Estimated by a model fitted to DFT

* 3C-carborundum (No. 216), Cl–Pt complex (Cl_i–Pt_Si): ML-predicted HSE pairing energy for EF at midgap (positive if bound) 1.42 eV